Compound & Symmetry & Functional & Mean sound velocity v$_{m}$ [km/s] \\
\hline
cubic La$_{5}$Mg$_{5}$ScZn$_{5}$Rh$_{6}$ & #216 & ML-r2SCAN & 2.05 \\